formula & symmetry & theory & remark & result \\
\hline
amorphous Al47Sc30Ni23 oxynitride with 50% N & - & ML-r2SCAN & a learned potential made the glass & static dielectric constant 15 \\
Ca8SrN6 & C2/m & ML-r2SCAN & - & formation energy -0.8 eV/atom \\